formula & symmetry & functional & formation energy per atom [eV atom⁻¹] \\
\hline
LaCu2ScS4 & I222 & ML-DFT-r2SCAN & -1.5 \\